Surrogate-model predictions

Compound  System  Method  Association energy for (V_Hf–Cu_i)⁻³ formed from V_Hf⁻⁴ + Cu_i⁺¹ (positive = bound) [eV]
ferroelectric orthorhombic HfO2  complex of a Cu interstitial and a Hf vacancy  estimated HSE06 hybrid DFT  2.78